Machine-learning estimates, not calculations

Q: What does ML-estimated r2SCAN+rVV10 give for cubic VIr3(110)/cubic CoSi2(110)?
A: The ideal work of separation is 5.12 J/m².

Task: estimate the ML-estimated r2SCAN+rVV10 result for monoclinic Ni3Sn4(20-1)/tetragonal TaMoN(001).
Answer: ideal work of separation 1.52 J/m²

Q: What does ML-estimated r2SCAN+rVV10 give for W(110) (Im-3m)/tetragonal CoSn2(101)?
A: The ideal work of separation is 3.4 J/m².

Q: What does ML-estimated r2SCAN+rVV10 give for Pm-3m Ni3Ge(111) on Fm-3m Pb(100)?
A: The ideal work of separation is 1.87 J/m².

Q: What does ML-estimated r2SCAN+rVV10 give for orthorhombic GeS(100)/rhombohedral Bi2GeTe4(0001)?
A: The ideal work of separation is 0.3 J/m².

Q: What does ML-estimated r2SCAN+rVV10 give for TaN(10-10) (P-62m)/cubic Pt(111)?
A: The ideal work of separation is 4.56 J/m².

Task: estimate the ML-estimated r2SCAN+rVV10 result for rhombohedral As(0001)/rhombohedral SnSb2Te4(0001) (remark: this method failed a lab check: work of separation).
Answer: ideal work of separation 0.26 J/m²

Q: What does ML-estimated r2SCAN+rVV10 give for I4/mcm Cr5B3(101) on Cmcm ScGe(001)?
A: The ideal work of separation is 3.67 J/m².

Task: estimate the ML-estimated r2SCAN+rVV10 result for cubic Al(111)/cubic NdZn(100).
Answer: ideal work of separation 2.28 J/m²

Q: What does ML-estimated r2SCAN+rVV10 give for the interface between Cd(0001) and MgF2(100) (rutile type) (remark: this method failed a lab check: a work of adhesion's change between two substrates)?
A: The ideal work of separation is 0.28 J/m².

Q: What does ML-estimated r2SCAN+rVV10 give for cubic Cu(100)/tetragonal LaCuOS(001) (remark: this method failed a lab check: work of separation)?
A: The ideal work of separation is 1.89 J/m².

Task: estimate the ML-estimated r2SCAN+rVV10 result for tetragonal FePt(100)/tetragonal TiAlN2(001) [rock salt (100)].
Answer: ideal work of separation 2.98 J/m²

Task: estimate the ML-estimated r2SCAN+rVV10 result for hexagonal WC(11-20)/orthorhombic RuB2(100).
Answer: ideal work of separation 4.07 J/m²

Task: estimate the ML-estimated r2SCAN+rVV10 result for the interface between Li(110) and Hf-ended HfB2(0001) (aluminium diboride type) (remark: this method has passed no lab check, and failed one on pairs that react).
Answer: ideal work of separation 2.17 J/m²

Q: What does ML-estimated r2SCAN+rVV10 give for hexagonal WC(10-10)/cubic ZrO2(110) (remark: this method failed a lab check: work of separation)?
A: The ideal work of separation is 1.5 J/m².

Task: estimate the ML-estimated r2SCAN+rVV10 result for hexagonal MoC(11-20)/cubic Mo3Ga(100).
Answer: ideal work of separation 5.52 J/m²

Task: estimate the ML-estimated r2SCAN+rVV10 result for I4/mmm NbGa3(001) on R-3c PrAlO3(01-12) (remark: this method failed a lab check: work of separation).
Answer: ideal work of separation 1.44 J/m²

Q: What does ML-estimated r2SCAN+rVV10 give for P4/mbm RbAlF4(001) on P4/nmm BaHCl(001)?
A: The ideal work of separation is 0.07 J/m².

Q: What does ML-estimated r2SCAN+rVV10 give for cubic Ag(110)/cubic ScRh3(100)?
A: The ideal work of separation is 3.14 J/m².

Q: What does ML-estimated r2SCAN+rVV10 give for orthorhombic Ru4Si3(001)/hexagonal GaN(10-10) (remark: this method failed a lab check: work of separation)?
A: The ideal work of separation is 2.41 J/m².

Task: estimate the ML-estimated r2SCAN+rVV10 result for orthorhombic V3B4(001)/cubic TiRu(100).
Answer: ideal work of separation 6.88 J/m²

Task: estimate the ML-estimated r2SCAN+rVV10 result for hexagonal Be(0001)/cubic PtIn2(111).
Answer: ideal work of separation 1.71 J/m²

Q: What does ML-estimated r2SCAN+rVV10 give for hexagonal AuSn(0001)/rhombohedral B(10-11) (remark: this method failed a lab check: work of separation)?
A: The ideal work of separation is 2.69 J/m².

Q: What does ML-estimated r2SCAN+rVV10 give for orthorhombic RuB2(100)/cubic YIr2(111)?
A: The ideal work of separation is 4.01 J/m².

Q: What does ML-estimated r2SCAN+rVV10 give for hexagonal YSi2(11-20)/cubic Ir(111)?
A: The ideal work of separation is 3.89 J/m².

Task: estimate the ML-estimated r2SCAN+rVV10 result for P-6m2 NbN(10-12) on Pm-3n Nb3Au(100).
Answer: ideal work of separation 3.99 J/m²

Task: estimate the ML-estimated r2SCAN+rVV10 result for cubic Ni(111)/tetragonal AlInAs2(100) [zincblende (110)] (remark: this method failed a lab check: work of separation).
Answer: ideal work of separation 2.31 J/m²

Q: What does ML-estimated r2SCAN+rVV10 give for Fd-3m ZnRh2O4(100) on I4/mmm OsAl2(001)?
A: The ideal work of separation is 3.63 J/m².

Q: What does ML-estimated r2SCAN+rVV10 give for Fdd2 Y3Ge5(011) on Cmce Ga(111)?
A: The ideal work of separation is 1.51 J/m².

Q: What does ML-estimated r2SCAN+rVV10 give for hexagonal Ta4AlC3(0001)/cubic LaRh2(111)?
A: The ideal work of separation is 3.3 J/m².

Q: What does ML-estimated r2SCAN+rVV10 give for orthorhombic YGe3(010)/cubic CuS2(100)?
A: The ideal work of separation is 2.34 J/m².

Q: What does ML-estimated r2SCAN+rVV10 give for hexagonal LaZn5(10-10)/cubic Ir(100)?
A: The ideal work of separation is 4.79 J/m².